Estimates, from a fitted model

# ML-estimated fundamental band gap [eV]; ML-estimated thermal conductivity [W/(m K)]; ML-estimated highest zone-centre phonon frequency [cm-1]; ML-estimated bulk modulus B [GPa]
CuAu0.7K0.3Se4 is 0.9 0.90 260 33
Cs3.9Rb0.1Pd3PbI12 is 1.2 0.366 197 12
Al1.9In0.1Se3 is 3.0 1.37 429 40
Cs2Tl2CuBr6 is 1.8 0.347 212 14
Mg3Cu3As2C6O23 is 3.2 2.99 1590 62
Sc2S2.82O0.18 is 2.2 3.10 418 80
Mg0.2Cd0.8GeP2 is 1.9 6.0 407 76
BiCaO2Br is 3.4 1.52 571 45
SeF6 is 6.8 1.47 836 6.9
BiLiRb2Cl6 is 3.3 0.438 295 20
GeS0.82Se0.18 is 1.5 1.40 309 38
PtBaF6 is 3.5 1.20 606 42
MoCuCa2O6 is 1.9 2.19 816 120
Na4HgSe3.9S0.1HO0.5 is 1.8 0.55 1078 22
SrCoSeF is 1.2 2.12 321 64
Nb3BrO7 is 2.9 2.42 913 80